Machine-learning estimates, not calculations

estimated HSE06 run on crystalline InGaZnO4, with Ga and Zn ordered in rows, Nb atom occupying a Zn site paired with a missing In atom finished: binding energy (attraction positive) for Nb_Zn(+3) + v_In(0) → Nb_Zn–v_In(+3) = 0.23 eV
estimated HSE06 run on rutile TiO2 (space group P42/mnm), Be_Ti-Be_Ti complex (remark: shallow levels aren't counted) finished: transition level for -2/-4 relative to the VBM = 0.96 eV
ML-estimated HSE06 run on C (space group Fd-3m), interstitial titanium diffusion, diamond-cubic, charge +1 finished: activation energy for migration = 2.09 eV
ML-estimated r2SCAN run on zinc-blende ZnSe, mobile interstitial Ge with charge 0 finished: migration barrier = 0.59 eV
ML-predicted HSE06 run on 2H-WS2 (space group P63/mmc), Cl_S substitutional defect next to the Si-on-S substitution finished: association energy for Cl_S(+1) + Si_S(-1) → Cl_S–Si_S(0) = 0.66 eV
ML-HSE06 run on cubic BN, interstitial C next to interstitial F (remark: shallow levels aren't counted) finished: E_C − ε(-1/-3) = 0.57 eV
surrogate HSE06 run on zinc-blende GaP, Be at a site normally held by Ga with Be substituting for Ga as its nearest neighbour finished: E_B (neutral) = -0.4 eV
ML-HSE06 run on HfSiO4 (space group I41/amd), nearest-neighbour pair of the Ta-on-Si substitution and the Sr-on-Hf substitution (remark: shallow levels aren't counted) finished: E(-1/-2) − E_VBM = 6.18 eV
ML-estimated HSE06 hybrid DFT run on diamond cubic Si (space group Fd-3m), interstitial Mn next to interstitial vanadium (V, which isn't a vacancy) (remark: shallow levels aren't counted) finished: transition level above valence band (+2/+1) = 0.49 eV
ML-estimated HSE06 run on 2H-MoS2 (space group P63/mmc), P on S's site next to Y on Mo's site finished: energy lowering upon pairing, P_S(-1) + Y_Mo(-1) + h⁺ → P_S–Y_Mo(-1) = 0.18 eV
ML-predicted HSE06 run on CdTe (space group F-43m), Cd-site Hf with an adjacent Cd vacancy, q = -2, zinc-blende finished: migration barrier = 1.64 eV
ML-estimated HSE06 run on zircon-type ZrSiO4, complex of F occupying one O site and the Fe_i defect at nearest-neighbour separation (remark: shallow levels aren't counted) finished: depth of the +4/+3 level below the CBM = 5.52 eV
surrogate HSE06 run on alpha-Al2O3 (space group R-3c), Zn atom occupying an Al site next to interstitial Mn finished: binding energy of the complex formed via Zn_Al(0) + Mn_i(+3) → Zn_Al–Mn_i(+3) = 1.77 eV
ML-predicted HSE06 run on wurtzite GaN, Mg_Ga-O_i pair (remark: shallow levels aren't counted) finished: (-1/-3) level measured from the valence band maximum = 3.13 eV
ML-estimated HSE06 run on alpha-quartz SiO2 (space group P3221), Hf_Si substitutional defect paired with substitutional I on the O site at nearest-neighbour distance (remark: shallow levels aren't counted) finished: transition level above valence band (+1/0) = 5.81 eV
surrogate HSE06 run on wurtzite BeO (space group P63mc), Cl_i-Cu_i pair finished: binding energy for all-neutral constituents = 3.55 eV